Surrogate-model predictions

compound  functional  remark  result
orthorhombic Ru5Si3 (110) on hexagonal MnSb (10-10)  surrogate r2SCAN+rVV10  -  work per unit area to separate the interface into two free surfaces 2.97 J m⁻²
rhombohedral NaInS2 (10-14) on cubic VFeSb (110)  surrogate r2SCAN+rVV10  -  work per unit area to separate the interface into two free surfaces 1.31 J m⁻²
orthorhombic CuSe2 (001) on orthorhombic Ag3Sn (001)  surrogate r2SCAN+rVV10  -  work per unit area to separate the interface into two free surfaces 1.18 J m⁻²
hexagonal Sr (10-10) on cubic RuAl (110)  surrogate r2SCAN+rVV10  -  work per unit area to separate the interface into two free surfaces 2.2 J m⁻²
Pm-3m VTc(100) on Fd-3m ZnCr2O4(100)  surrogate r2SCAN+rVV10  this method failed a lab check: work of separation  work per unit area to separate the interface into two free surfaces 4.03 J m⁻²
P4/mmm TaRu(101) on Fm-3m GeTe(100)  surrogate r2SCAN+rVV10  this method failed a lab check: work of separation  work per unit area to separate the interface into two free surfaces 2.45 J m⁻²
body-centered cubic Nb (100) on rhombohedral BaSnF6 (11-20)  surrogate r2SCAN+rVV10  this method failed a lab check: work of separation  work per unit area to separate the interface into two free surfaces 2.3 J m⁻²
tetragonal CuAl2 (211) on SiO2 (100) (I-42d)  surrogate r2SCAN+rVV10  this method failed a lab check: work of separation  work per unit area to separate the interface into two free surfaces 2.21 J m⁻²
Pm-3m ZrRh3(100) on P42/mnm IrO2(110)  surrogate r2SCAN+rVV10  -  work per unit area to separate the interface into two free surfaces 3.98 J m⁻²
face-centered cubic Pb (100) on rhombohedral BaNiF6 (10-10)  surrogate r2SCAN+rVV10  this method failed a lab check: work of separation  work per unit area to separate the interface into two free surfaces 1.52 J m⁻²
NaCl-type NaI (100) on cubic CdSe (100)  surrogate r2SCAN+rVV10  -  work per unit area to separate the interface into two free surfaces 0.42 J m⁻²
tetragonal SrS2 (112) on tetragonal AgAlS2 (101)  surrogate r2SCAN+rVV10  -  work per unit area to separate the interface into two free surfaces 1.08 J m⁻²
Si2N2O (110) with an Ag (001) overlayer  surrogate r2SCAN+rVV10  this method failed its lab check  reversible work per unit area to separate the interface into two free surfaces 1.18 J m⁻²
6H SiC (0001)B on rhombohedral NiCl2 (0001)  surrogate r2SCAN+rVV10  -  work per unit area to separate the interface into two free surfaces 0.47 J m⁻²
orthorhombic FeB (210) on orthorhombic PdSe2 (001)  surrogate r2SCAN+rVV10  this method failed a lab check: work of separation  work per unit area to separate the interface into two free surfaces 1.15 J m⁻²
CuAu-type NbIr (101) on orthorhombic V2B3 (111)  surrogate r2SCAN+rVV10  -  work per unit area to separate the interface into two free surfaces 4.71 J m⁻²